ML-DFT-r2SCAN predicts that Ir3TaGe4 (P-1, no. 2) has a minimum unscreened plasma frequency of 2.1 eV.